Estimates for ideal, clean interfaces

Within ML-estimated r2SCAN+rVV10, SrPd$_5$(10$\bar{1}$0)/Ti$_5$Se$_4$(110) is found to have a work of separation of 2.31 J m-2.
bcc W(110)/GeF$_2$(011) was studied in ML-estimated r2SCAN+rVV10 (remark: this method failed a lab check: work of separation), where its work of separation equals 1.23 J m-2.
Mg(0001)/IrSb$_3$(110) was studied in ML-estimated r2SCAN+rVV10 (remark: this method failed a lab check: work of separation), where its work of separation equals 1.69 J m-2.
R32 Ni3Se2(10-11) on Immm V3B4(110) was studied in ML-estimated r2SCAN+rVV10, where its work of separation equals 2.55 J m-2.
Within ML-estimated r2SCAN+rVV10, PdCu$_3$(110)/Fe$_3$Al$_2$Si$_4$(010) is found to have a work of separation of 4.02 J m-2.
MnAl(001)/ScNiSb(100) was studied in ML-estimated r2SCAN+rVV10 (remark: this method failed a lab check: work of separation), where its work of separation equals 2.77 J m-2.
Fd-3m Ge(111) on F-43m AlAs(111)B was studied in ML-estimated r2SCAN+rVV10, where its work of separation equals 1.58 J m-2.
KTaO$_3$(110)/CaF$_2$(110) was studied in ML-estimated r2SCAN+rVV10, where its work of separation equals 1.14 J m-2.
SnSe(010) (Cmcm)/BaZrO$_3$(100) was studied in ML-estimated r2SCAN+rVV10, where its work of separation equals 0.88 J m-2.
I4/mmm TiH2(101) on Fm-3m TaN(100) was studied in ML-estimated r2SCAN+rVV10, where its work of separation equals 1.76 J m-2.
Within ML-estimated r2SCAN+rVV10, CoGe$_2$(110)/Nb$_6$C$_5$(11$\bar{1}$) is found to have a work of separation of 3.54 J m-2.
NdMg$_2$(111)/AlB2-type YSi$_2$(10$\bar{1}$1) was studied in ML-estimated r2SCAN+rVV10, where its work of separation equals 2.04 J m-2.